Calculated results with some random noise added

approximate HSE06 gives a complex of magnesium replacing a zinc atom and the zinc vacancy in wurtzite ZnO a binding energy (attraction positive) for Mg_Zn(0) + v_Zn(0) → Mg_Zn–v_Zn(0) of -0.26 eV.
approximate HSE06 predicts that sulfur replacing an oxygen atom beside substitutional germanium on the silicon sublattice in quartz (SiO2) [P3221] (remark: Ge_Si–S_O(+3) may not be converged; the host may rearrange around Ge_Si–S_O(+3); S_O(+2) may not be converged; the host may rearrange around S_O(+2)) has an energy released by the reaction Ge_Si(0) + S_O(+2) + h⁺ → Ge_Si–S_O(+3) of 1.24 eV.
approximate HSE06 predicts that Be at a Ga site next to Li substituting for Ga in β-Ga2O3 has a stabilization energy of the pair in Be_Ga(0) + Li_Ga(0) → Be_Ga–Li_Ga(0) of 0.69 eV.
approximate HSE06 predicts that a nearest-neighbor pair of a missing carbon atom and a gallium atom occupying a silicon site in 4H-SiC has a binding energy (positive if they attract) (Ga_Si(-1) + v_C(+1) → Ga_Si–v_C(0)) of 1.59 eV.
approximate HSE06 predicts that substitutional Sn on the Hf sublattice next to a Sn_Hf substitution in monoclinic HfO2 [P21/c] has a reaction energy gain for Sn_Hf(-2) + Sn_Hf(0) → Sn_Hf–Sn_Hf(-2) of 0.45 eV.
approximate HSE06 gives the As_Ga-Si_Ga complex in zinc-blende GaAs a charge-neutral pair binding energy of -0.24 eV.
approximate HSE06 gives substitutional B on the C site immediately neighbouring the C monovacancy in diamond a charge-conserving binding energy for B_C(-1) + v_C(+1) → B_C–v_C(0) of 2.53 eV.
approximate HSE06 predicts that Zn substituting for In and N occupying one O site on neighbouring sites in bixbyite In2O3 [Ia-3] has a neutral-state association energy of 1.52 eV.
approximate HSE06 predicts that N on O's site next to interstitial H in C-type Sc2O3 has a binding energy when E_F lies at the conduction band's bottom of 0.09 eV.
approximate HSE06 gives Ta at a site normally held by Hf with an interstitial H atom as its nearest neighbour in HfZrO4 [Pc] (an ordered alloy) an energy gain upon Ta_Hf(+1) + H_i(-1) → Ta_Hf–H_i(0) of 0.43 eV.
approximate HSE06 gives a Ga_Al substitution paired with an extra, interstitial N atom in wurtzite AlN an energy gain upon Ga_Al(0) + N_i(+1) → Ga_Al–N_i(+1) of -0.22 eV.
approximate HSE06 gives O at a site normally held by P with one Sn atom in place of a host In atom as its nearest neighbour in zinc-blende InP a binding energy (positive if they attract) (O_P(+1) + Sn_In(+1) → O_P–Sn_In(+2)) of -0.09 eV.
approximate HSE06 predicts that aluminum substituting for silicon paired with fluorine substituting for oxygen in Si2N2O [Cmc21] has a binding energy at E_F = the valence band's top of 1 eV.
approximate HSE06 gives Si on Ga's site next to interstitial H in InGaZnO4 [P2/m] (an ordered alloy) a binding energy (positive if they attract) (Fermi level at the valence band's top) of -0.03 eV.
approximate HSE06 gives a complex of a vacancy on the Ge sublattice and Li at an interstitial site at nearest-neighbour separation in diamond-cubic Ge (remark: the atom fills the vacancy) a binding energy evaluated at the conduction band's bottom of 1.52 eV.
approximate HSE06 predicts that a vacancy of Cu next to a vacancy of O in cuprite Cu2O has a complex binding energy for total charge -1 of 0.13 eV.
approximate HSE06 gives the Cl-on-S substitution and one H atom in an interstitial position side by side in bulk 2H-MoS2 a binding energy associated with Cl_S(+1) + H_i(+1) → Cl_S–H_i(+2) of -0.36 eV.
approximate HSE06 predicts that the As_N-Li_Ga pair in wurtzite GaN (remark: As_N–Li_Ga can rearrange into a lower defect) has a pair binding energy (As_N(0) + Li_Ga(0) → As_N–Li_Ga(0)) of 2.13 eV.
approximate HSE06 predicts that Zr occupying one La site and one Si atom in place of a host La atom on neighbouring sites in hexagonal La2O3 (remark: the host may rearrange around Si_La–Zr_La(+3)) has a fixed-charge binding energy for Si_La(+1) + Zr_La(+1) + h⁺ → Si_La–Zr_La(+3) of 0.23 eV.
approximate HSE06 gives P occupying one Si site directly beside C on the Si sublattice in beta-Si3N4 a stabilization energy of the pair in C_Si(-1) + P_Si(+1) → C_Si–P_Si(0) of 1.39 eV.
approximate HSE06 gives Ga on the Zr sublattice in the first coordination shell of Sr occupying one Zr site in monoclinic ZrO2 [P21/c] (remark: the host may rearrange around Ga_Zr–Sr_Zr(-1); the host may rearrange around Sr_Zr(0)) a binding energy (positive if they attract) (Ga_Zr(-1) + Sr_Zr(0) → Ga_Zr–Sr_Zr(-1)) of 1.23 eV.
approximate HSE06 gives O at a site normally held by Se in the first coordination shell of one P atom in place of a host Se atom in bulk 2H-WSe2 a binding energy (positive if they attract) (O_Se(0) + P_Se(-1) → O_Se–P_Se(-1)) of 0.36 eV.
approximate HSE06 predicts that one H atom in an interstitial position adjacent to the Sr monovacancy in antiferrodistortive SrTiO3 (remark: sensitive to the host's soft mode; the perfect host can distort, which the reference lacks; the host may rearrange around v_Sr–H_i(+1); the host may rearrange around v_Sr(0)) has a complex binding energy, v_Sr(0) + H_i(+1) → v_Sr–H_i(+1) of 1.18 eV.
approximate HSE06 predicts that a vacancy of As next to interstitial H in zinc-blende AlAs has an energy released by the reaction v_As(+1) + H_i(-1) → v_As–H_i(0) of 1.54 eV.
approximate HSE06 predicts that substitutional Se on the Si site immediately neighbouring the V_Si defect in silicon has a binding energy of the 0 complex of 2.95 eV.
approximate HSE06 gives Si at a site normally held by B paired with a single C atom replacing N at nearest-neighbour distance in cubic BN a binding energy (positive if they attract) (C_N(-1) + Si_B(+1) → C_N–Si_B(0)) of 0.67 eV.